{"compound": "AgMgO4P", "space_group": "P-1", "method": "ML-r2SCAN meta-GGA", "elastic constant (C11) [GPa]": 148}
{"compound": "Ga2K2Se3", "space_group": "C2/m", "method": "ML-r2SCAN+rVV10", "elastic constant (C11) [GPa]": 52}
{"compound": "RuSc4Si2", "space_group": "R-3m", "method": "ML-r2SCAN meta-GGA", "elastic constant (C11) [GPa]": 165}
{"compound": "CFKMnO3", "space_group": "P-6c2", "method": "ML-r2SCAN meta-GGA", "elastic constant (C11) [GPa]": 105}
{"compound": "Co3N4Ru", "space_group": "Pm", "method": "ML-r2SCAN meta-GGA", "elastic constant (C11) [GPa]": 340}
{"compound": "GePd3Si2Ti3", "space_group": "P-62m", "method": "ML-r2SCAN meta-GGA", "elastic constant (C11) [GPa]": 258}
{"compound": "S2Se4Sn3Zr2", "space_group": "R-3m", "method": "ML-r2SCAN meta-GGA", "elastic constant (C11) [GPa]": 92}
{"compound": "CuF7InSr", "space_group": "C2/c", "method": "ML-r2SCAN meta-GGA", "elastic constant (C11) [GPa]": 106}
{"compound": "RhRuZr4", "space_group": "Cmmm", "method": "ML-r2SCAN meta-GGA", "elastic constant (C11) [GPa]": 233}
{"compound": "BaBi2AsRh3", "space_group": "Imm2", "method": "ML-r2SCAN+rVV10", "elastic constant (C11) [GPa]": 134}
{"compound": "HfGeWSe6", "space_group": "P42nm", "method": "ML-r2SCAN+U", "elastic constant (C11) [GPa]": 85}
{"compound": "BrH11N11O3", "space_group": "P21", "method": "ML-r2SCAN+rVV10", "elastic constant (C11) [GPa]": 26}